This document contains no calculations or measurements, only machine-learned estimates of what each named method would give. Some random noise has been added.

The estimated HSE06 Eb (energy cost of separating the pair) for neutral pair from neutral constituents for a vacancy of Ge next to interstitial Cu in alpha-quartz GeO2 (P3121) is about 6.9 eV.
The estimated HSE06 data give the binding energy (positive if they attract) (between neutral defects) for a nearest-neighbor Hf_i–Nb_i pair in α-tin monoxide as about 0.19 eV.
Density functional theory with estimated HSE06 puts the neutral-pair binding energy for a defect pair in single-layer MoTe2 with a single hafnium adatom next to zirconium substituting for Te at 1.0 eV.
Within estimated r²SCAN, the segregation energy (final minus initial energy as the dopant leaves the semiconductor interior for the best interface site) for an extra tantalum atom between lattice sites at the interface of SiGe(001) with an overlayer of LaRh2 (remark: an idealized interface) comes to about -1.87 eV.
Going by estimated r²SCAN, the interfacial segregation energy (energy at the preferred interface site, taking the semiconductor interior as zero) for a substitutional carbon atom at the interface that Si(001) forms with NbC (rock salt) (remark: an idealized interface) should be about -0.8 eV.
Estimated segregation energy (final minus initial energy as the dopant leaves the semiconductor interior for the best interface site) for gallium substituting for Si where Nb3Rh meets Si(001) (remark: an idealized interface) (estimated r²SCAN): -0.6 eV.
According to estimated r²SCAN, the bulk-to-interface transfer energy (dopant energy at the best interface site minus that in the semiconductor) for a single tantalum interstitial where Be (hcp) meets Ge(111) (remark: an idealized interface) equals -1.2 eV.
At the estimated r²SCAN+rVV10 level, the relaxed work of separation for the interface between Rh(111) and LiGaO2(010) (β-NaFeO2 structure) containing an amount of silicon equivalent to 2/3 ML (remark: this method failed a lab check: a work of adhesion's change between two substrates) is 1.43 J/m^2.
[estimated r²SCAN] The interfacial segregation energy for the Pt3Si/SiGe(110) heterointerface hosting antimony on the Si sublattice (remark: an idealized interface) is -1.02 eV.
In this work, the best-site segregation energy for chlorine at an interstitial site at the Y3Si5/SiGe(110) interface (remark: an idealized interface) at the estimated r²SCAN level is about -4.1 eV.
Estimated r²SCAN interfacial dopant segregation energy for gallium occupying one Si site at the junction of Ni3Ge and Si(111) (remark: an idealized interface): about -0.5 eV.
Estimated dopant segregation energy for the a-TiO2/Ge(001) interface with one tungsten atom in an interstitial position (remark: an idealized interface; a learned potential made the glass) (estimated r²SCAN): about -3.0 eV.
Applied to Ca5Ge3 on Si(110) with an extra scandium atom between lattice sites at the interface (remark: an idealized interface), estimated r²SCAN gives the bulk-to-interface transfer energy (dopant energy at the best interface site minus that in the semiconductor) as about -1.6 eV.
